ML-HSE06 + SOC gives the AlGaSb (Al fraction 0.0625)–In0.8125Ga0.1875As0.75Sb0.25 heterointerface on a (001) InAs substrate (remark: this method failed a lab check) a CBO (second layer − the first layer) of -0.85 eV.

ML-DFT-r2SCAN predicts that a stack with a mixed oxide of samarium (50%) and strontium (50%) between amorphous SiO2 and amorphous HfO2 (remark: a learned potential made the glass; this method failed a lab check; the HfO2 is largely crystalline) has a change in threshold voltage of -0.892 V.

ML-DFT-r2SCAN predicts that AlMgNi2 in Fmmm has a modulus of rigidity (G) of 55 GPa.

ML-r2SCAN+rVV10 gives Sr6GaN2 in C2/m a predicted band-gap energy of 0.00 eV.